Surrogate-model predictions for known or invented materials:

| Compound | Method | Unrelaxed work of separation [J/m²] |
|---|---|---|
| Cu(110)/1L TiS3 contact | ML-r2SCAN+rVV10 | 1.51 |